formula  theory  density [g/cm³]
melt-quenched amorphous Si₂₄Y₄.₉La₃.₅Ti₂.₄O₆₅.₃  an ML model of a learned potential  3.09